Formula, Space group, Case, Theory, Result
Mo4Cr8Lu3YO24, "R3, rhombohedral", -, ML-r²SCAN, estimated least direct gap with spin-orbit coupling 1.4 eV
GaCdAlTe2Se2, "P-42m, tetragonal", at a temperature of 300 K, ML-r2SCAN+rVV10, frequency below which heat is carried (90%) 70 cm-1
AlSrPO, "P63mc, hexagonal", -, ML-r²SCAN, mean phonon frequency 292 cm-1
CoMgSnF6, "P-31c, trigonal", at a temperature of 300 K, ML-r2SCAN+U, frequency below which heat is carried (50%) 60 cm-1